Approximate values from a learned model for possibly hypothetical materials.

ML-r2SCAN with hybrid band edges run on amorphous Lu0.9Zn0.1O1.45 on monolayer WS2 (remark: a learned potential made the glass; this method failed a lab check) finished: conduction band offset (barrier for electrons) = 2.59 eV
ML-DFT-r2SCAN run on La-Pt-Ga compound LaPt2Ga (space group P6222, #180), neutral platinum monovacancy (V_{Pt}), Pt-rich finished: formation energy = 1.84 eV
ML-DFT-r2SCAN run on Mg3Sb2O8 (space group Cmce, #64), neutral magnesium monovacancy (V_{Mg}), Mg-rich finished: formation energy = 9.83 eV
ML-r2SCAN+rVV10 run on Zn(0001) bonded to MoB2(10−14) (rhombohedral MoB2 type) (remark: this method failed a lab check) finished: work of separation W_sep = 2.09 J m-2
ML-r2SCAN+U run on Ca5O12As2 (space group C2, #5), neutral calcium monovacancy (V_{Ca}), Ca-rich finished: formation energy = 8.92 eV
ML-r2SCAN+rVV10 run on RbNaZnS2 (rubidium sodium zinc sulfide) (space group P63/m, #176), at 300 K finished: phonon thermal conductivity of the isotopically pure crystal = 1.31 W/m-K
ML-DFT-r2SCAN run on Ga2Cr2ZnMgSe8 (space group P-1, #2) (remark: without LO-TO splitting) finished: highest-frequency Γ mode without LO–TO splitting = 302 cm-1
ML-r2SCAN with HSE06 band edges run on BP(001) covered by TiIr (remark: this method failed a lab check) finished: E_c − E_F at the interface = 1.00 eV